Estimated by a model fitted to DFT

With ML-predicted HSE06, we obtain for an O interstitial beside a B_Al substitution in α-Al2O3 a defect-pair binding energy for B_Al(+2) + O_i(+1) → B_Al–O_i(+3) of 0.96 eV.